| Formula | Symmetry | Theory | Index of refraction at 589 nm for light polarized perpendicular to the c-axis |
|---|---|---|---|
| Ca3In2F12 | P4/mbm | ML-r2SCAN shifted to the HSE06 gap | 1.46 |
| Mg2TaF6 | P42/mnm | ML-r2SCAN+U shifted to the HSE06 gap | 1.54 |
| Sr3CuPt3AuF24 | R-3 | ML-r2SCAN shifted to the HSE06 gap | 1.68 |
| TiMn3Zn2Te3O14 | P3 | ML-r2SCAN+U shifted to the HSE06 gap | 2.18 |